Rough figures, taken from calculations and perturbed at random

monoclinic ZrO2, Sn interstitial in charge state 0 / approximate r2SCAN / migration enthalpy (along [1 0 1]) 1.68 eV
baddeleyite-type HfO2, nearest-neighbor pair of substitutional Sn on the Hf sublattice and Sn substituting for Hf / approximate HSE06 / location of ε(+1/0) above the valence band edge 0.2 eV
4H-SiC, B_C-V_Si complex / approximate HSE06 (remark: B_C–v_Si(0) can rearrange into a lower defect; B_C–v_Si(-1) can rearrange into a lower defect; B_C–v_Si can rearrange into a lower defect) / (0/-1) level measured from the valence band maximum 1.07 eV
2H-AlN, one C atom in place of a host N atom immediately neighbouring C occupying one N site / approximate HSE06 (remark: C_N–C_N(+4) may not be converged) / stabilization energy of the pair in C_N(+1) + C_N(+3) → C_N–C_N(+4) 3.44 eV
ZB InP, C_P-P_In complex / approximate HSE06 / E(0/-1) − E_VBM 1.58 eV
alpha-Al2O3, nearest-neighbour pair of Hf on the Al sublattice and the Al monovacancy / approximate HSE06 (remark: v_Al can rearrange into a lower defect) / binding energy, neutral complex from neutral partners 6.84 eV
β-Si3N4, Hf occupying one Si site in the first coordination shell of one Si atom in place of a host N atom / approximate HSE06 (remark: Hf_Si–Si_N(+4) may not be converged) / charge-conserving binding energy for Hf_Si(0) + Si_N(+2) + 2 h⁺ → Hf_Si–Si_N(+4) 3.36 eV
α-quartz GeO2, Y on Ge's site next to interstitial H / approximate HSE06 (remark: the host may rearrange around Y_Ge–H_i(-2); at or just beyond a band edge in HSE06) / transition level for 0/-2 relative to the VBM 5.67 eV
In0.5Ga0.5As, with In and Ga in alternate (001) planes (the real alloy is mostly random), P atom at an interstitial site carrying total charge +1 / approximate r2SCAN / hopping barrier for long-range diffusion (within the (0 0 1) plane) 1.01 eV
wurtzite GaN (space group P63mc), first-neighbour pair formed by the Al-on-Ga substitution and substitutional Li on the Ga site / approximate HSE06 / binding energy (positive if they attract) (Fermi level at the valence band's top) -0.26 eV
beta-Ga2O3 (space group C2/m), extra, interstitial H atom beside Ti in place of one Ga atom / approximate HSE06 / neutral binding energy -0.67 eV
alpha-quartz SiO2 (space group P3221), Mg on the Si sublattice as a nearest neighbour of one K atom in an interstitial position / approximate HSE06 (remark: the host may rearrange around Mg_Si–K_i(-3); Mg_Si–K_i(-3) may not be converged; at or just beyond a band edge in HSE06) / ε(-1/-3) − E_V 7.51 eV